Estimates for ideal, clean interfaces

ML-estimated r²SCAN+rVV10 gives a Sc(0001) coating on Nb2C(01−11) (remark: this method has passed no lab check, and failed one on pairs that react) a work of separation of 3.49 J/m².
ML-estimated r²SCAN+rVV10 gives CuAlO2(01-12) [R-3m]/AuBr(001) [P4_2/ncm] a work of separation of 0.34 J/m².
ML-estimated r²SCAN+rVV10 gives a Cd(0001) coating on Ni2B(112) (remark: this method has passed no lab check, and failed one on pairs that react) a work of separation of 2.47 J/m².
ML-estimated r²SCAN+rVV10 predicts that HgIn(01-12) [R-3m]/FeCo(110) [Pm-3m] has a work of separation of 2.37 J/m².
ML-estimated r²SCAN+rVV10 predicts that Hf3Te2(001) [I4/mmm]/ZrSi2(021) [Cmcm] has a work of separation of 0.46 J/m².
ML-estimated r²SCAN+rVV10 predicts that a Ga(010) coating on ZnF2(100) (remark: this method has passed no lab check, and failed one on pairs that react) has a work of separation of 1.05 J/m².
ML-estimated r²SCAN+rVV10 gives Ca3Ti2O7(100) [Cmc2_1]/CuCl(100) [F-43m] a work of separation of 0.96 J/m².
ML-estimated r²SCAN+rVV10 gives Cu3Al(100) [Pmmn]/GaSe(0001) [P-6m2] (remark: this method failed a lab check: work of separation) a work of separation of 0.34 J/m².
ML-estimated r²SCAN+rVV10 predicts that Nd(0001) [P6_3/mmc]/ZrSi2(001) [Cmcm] has a work of separation of 2.64 J/m².
ML-estimated r²SCAN+rVV10 predicts that I4/mmm In(001) on I4/mcm BaTe2(112) (remark: this method failed a lab check: work of separation) has a work of separation of 0.75 J/m².
ML-estimated r²SCAN+rVV10 predicts that Ba2ZnO3(010) [C2/c]/AlInAs2(100) [P-4m2] [zincblende (110)] has a work of separation of 0.51 J/m².
ML-estimated r²SCAN+rVV10 gives Cu2SnS3(010) [Cc]/Sc2S3(001) [Fddd] a work of separation of 1.28 J/m².